Estimates for ideal, clean interfaces

Task: estimate the ML-estimated r²SCAN+rVV10 result for the Be(0001)/delafossite-structured PdCoO$_2$(01$\bar{1}$2) interface (remark: this method has passed no lab check, and failed one on pairs that react).
Answer: work of separation 2.85 J/m²

Task: estimate the ML-estimated r²SCAN+rVV10 result for Fm-3m LaTe(100) on Fm-3m Mg2Sn(110) (remark: this method failed a lab check: work of separation).
Answer: work of separation 1.03 J/m²

Task: estimate the ML-estimated r²SCAN+rVV10 result for Pa(110)/Co$_2$FeAl(100).
Answer: work of separation 5.44 J/m²

Task: estimate the ML-estimated r²SCAN+rVV10 result for Bi$_2$Te$_2$Se(0001)/cubic C(110).
Answer: work of separation 0.94 J/m²

Task: estimate the ML-estimated r²SCAN+rVV10 result for CrB$_4$(101)/Th(100).
Answer: work of separation 3.01 J/m²

Q: What does ML-estimated r²SCAN+rVV10 give for R32 Ni3Se2(10-11) on Fm-3m HgPo(110)?
A: The work of separation is 0.99 J/m².

Q: What does ML-estimated r²SCAN+rVV10 give for Ta$_2$C(0001)/Pt$_2$Ge$_3$(100)?
A: The work of separation is 3.98 J/m².

Q: What does ML-estimated r²SCAN+rVV10 give for IrF$_3$(0001)/SiO$_2$(101) (P4$_1$2$_1$2)?
A: The work of separation is 2.08 J/m².